Formula & Symmetry & Functional & Largest atom-resolved magnetic moment [μ_B] \\
\hline
tetragonal MnCo$_2$AsP & I4mm, no. 107 & ML-DFT-r2SCAN & 3.59 \\
Ru2PdSi & I4/mmm & ML-DFT-r2SCAN & 0.52 \\